# Machine-learning estimates for materials that may not exist

With ML-DFT-r2SCAN, we obtain for Co2SiGe4 (R-3m) a DOS at E_F with SOC of 0.39 per eV per atom.

With ML-r2SCAN+rVV10, we obtain for SrYSc4Bi2 (I4/mmm) a DOS at E_F with SOC of 0.7 per eV per atom.

Calculations on NiPd6Au5 (Immm) with ML-DFT-r2SCAN yield a DOS at E_F with SOC of 0.55 per eV per atom.

With ML-DFT-r2SCAN, we obtain for Sr2MgMn3Bi4 (P-4m2) a DOS at E_F with SOC of 0.16 per eV per atom.